# Surrogate-model predictions for materials that may not exist (not simulated directly)

a-Si0.8Sc0.11Al0.09O1.9 by ML-r²SCAN with HSE06's shift (remark: a learned potential made the glass; this method failed a lab check) → predicted Tauc gap energy ET 6.44 eV